Approximate values from a learned model for possibly hypothetical materials (not first-principles results)

Compound; Symmetry; Theory; Result
MnAlF5; Cmcm, no. 63; ML-HSE06; optical dielectric constant 2.05
PbBi6O12; P-1; ML-r2SCAN; ε∞ (r2SCAN) 6.45
RbK2LaF6; R3; ML-HSE06; optical dielectric constant 1.92
Ba4In2Te2Se5; P4/mbm, no. 127; ML-HSE06; optical dielectric constant 6.09
TlPb2SbO4; Pmn21; ML-HSE06; optical dielectric constant 5.49
KLaTe5S6; P1, no. 1; ML-r2SCAN; optical dielectric constant 8.9
Ca2ScNbO6; P21/c; ML-HSE06; optical dielectric constant 4.21
CsAuSe; Pc; ML-r2SCAN; ε∞ (r2SCAN) 4.51